Estimated by a model fitted to DFT

We ran surrogate HSE on a pair made of a tungsten substitutional on hafnium and an interstitial iron atom in m-hafnium(IV) oxide (remark: shallow levels aren't counted) and found that its ε(4−/3−) − E_v is 5.6 eV.